WTiB3 (No. 63)
functional: ML-r2SCAN
permittivity at 633 nm (ε1): -1.2

Ti2BiSe6 (No. 189)
functional: ML-r2SCAN+rVV10
magnetic moment: 0.000 μB/atom